Neural-network predictions for possibly hypothetical materials

* GaN(110) (F-43m)/Pr(0001) (P6_3/mmc): ML-r²SCAN+rVV10 (remark: this method failed a lab check) ideal work of separation 2.85 J/m²
* NiAl(110) (Pm-3m)/Fe2O3(10-11) (R-3c): ML-r²SCAN+rVV10 (remark: this method failed a lab check) ideal work of separation 2.01 J/m²
* F-43m LiZnN(110) on Fd-3m Gd2Ti2O7(100): ML-r²SCAN+rVV10 (remark: this method failed a lab check) ideal work of separation 1.61 J/m²
* Ir2P(111) (Fm-3m)/Bi2Al4O9(010) (Pbam): ML-r²SCAN+rVV10 (remark: this method failed a lab check) ideal work of separation 0.63 J/m²
* SrBi2O4(100) (C2/m)/Cs2ZrCl6(110) (Fm-3m): ML-r²SCAN+rVV10 (remark: this method failed a lab check) ideal work of separation 0.16 J/m²
* PtSi(100) (Pnma)/Ga2Te5(100) (I4/m): ML-r²SCAN+rVV10 (remark: this method failed a lab check) ideal work of separation 1.11 J/m²
* Si2CN4(100) (Aea2)/NiB(010) (Cmcm): ML-r²SCAN+rVV10 (remark: this method failed a lab check) ideal work of separation 1.36 J/m²
* Ccce AuSn4(010) on Fd-3m Ge(100): ML-r²SCAN+rVV10 (remark: this method failed a lab check) ideal work of separation 1.32 J/m²
* Fe2B(101) (I4/mcm)/Cr(110) (Im-3m): ML-r²SCAN+rVV10 (remark: this method failed a lab check) ideal work of separation 4.55 J/m²
* TbAs(100) (Fm-3m)/Dy2O3(110) (Ia-3): ML-r²SCAN+rVV10 (remark: this method failed a lab check) ideal work of separation 1.01 J/m²
* GeTe(100) (Fm-3m)/ZrSiO4(110) (I4_1/amd): ML-r²SCAN+rVV10 (remark: this method failed a lab check) ideal work of separation 0.36 J/m²
* Ag(111) (Fm-3m)/Y3TaO7(010) (C222_1): ML-r²SCAN+rVV10 (remark: this method failed a lab check) ideal work of separation 0.70 J/m²
* Sb2Te3(0001) (R-3m)/Ge(111) (Fd-3m): ML-r²SCAN+rVV10 (remark: this method failed a lab check) ideal work of separation 0.78 J/m²
* Ir3Si4(100) (Pnma)/LuVO4(100) (I4_1/amd): ML-r²SCAN+rVV10 (remark: this method failed a lab check) ideal work of separation 1.40 J/m²
* Pd2Si(11-21) (P-62m)/ZnS(110) (F-43m), fit 2: ML-r²SCAN+rVV10 (remark: this method failed a lab check) ideal work of separation 0.89 J/m²
* NaF(100) (Fm-3m)/Cs2O(0001) (R-3m): ML-r²SCAN+rVV10 (remark: this method failed a lab check) ideal work of separation 0.15 J/m²